None of the values below was calculated or measured; each is a machine-learned estimate of what the named method would yield. Some random noise has been added.

The value we adopt for the ML-predicted r2SCAN work of separation (relaxed separated slabs minus the joined interface, per unit area, with the impurity on its preferred side) of the In (101)/Al-terminated 211 MAX-type Ta<sub>2</sub>AlC (0001) interface with N at 0.60 monolayer coverage (remark: not checked against measurements) is 0.5 J/m².
Density functional theory with ML-predicted HSE06 puts the binding energy Eb for neutral pair from neutral constituents (energy released on pairing) for Cd on Ge's site next to Sn on Si's site in zinc-blende SiGe (F-43m, an ordered alloy) at 0.5 eV.
Next is C substituting for Ge placed at the Au-on-Ge (100) interface (remark: an idealized interface), where ML-predicted r2SCAN puts the minimum segregation energy (interface minus semiconductor interior, at the most favourable site) at about -0.1 eV.
Evaluating the complex binding energy (> 0 is attractive) for neutral pair from neutral constituents for a Fe interstitial defect adjacent to a Fe interstitial defect in hexagonal lanthanum sesquioxide (P3̄m1, No. 164) with ML-predicted HSE06 gives 1.03 eV.
Q: What is the ML-predicted HSE06 pairing energy (positive if bound) for neutral pair from neutral constituents for O on C's site next to interstitial W in 3C-SiC (F-43m)? A: about 2.5 eV.
System: W_Ga-Bi_N in GaN; functional: ML-predicted HSE06; Eb (neutral defects, energy released on pairing): 0.53 eV.
The short answer is that the ML-predicted HSE06 stepwise interstitial binding energy for a single Ni interstitial held at a complex of one vacancy and two Sb on adjoining lattice sites in diamond cubic Si (Fd-3m) (remark: all defects neutral) is 2.58 eV.
Note on CrB-type NbB (111) coated with Tl (0001), with F impurities at 7.3e14 cm⁻² at the boundary (remark: this method has passed no lab check, and failed one on pairs that react): work of adhesion (energy per area to part the interface into relaxed surfaces, leaving the impurity where the energy is lower) with ML-predicted r2SCAN+rVV10 is 0.97 J/m².
Applied to Hf<sub>5</sub>Ge<sub>3</sub> (Mn5Si3 type) on SiGe (100) with the C_Si substitutional defect at the interface (remark: an idealized interface), ML-predicted r2SCAN gives the interfacial segregation energy as about -1.80 eV.
Note on interstitial W complexed with an Ag substitutional in silicon-I: complex binding energy (isolated defects minus complex) for neutral pair from neutral constituents with ML-predicted HSE06 is about 1.7 eV.
For a nearest-neighbor Na_Ti–N_i pair in anatase TiO2, the binding energy (positive if they attract) (between neutral defects) expected from ML-predicted HSE06 is 1.79 eV.
Modelling an interstitial Ru atom sitting between the Tl film and the Si (100) surface (remark: an idealized interface) with ML-predicted r2SCAN, one finds that the dopant segregation energy (best interface site relative to the semiconductor interior, negative if the interface is preferred) is -1.30 eV.
System: one Fe atom in an interstitial position attached to a vacancy decorated with two Sn on adjacent substitutional sites in α-germanium; functional: ML-predicted HSE06; sequential binding energy (energy with which the preformed neutral cluster holds one further neutral interstitial): 2.8 eV.
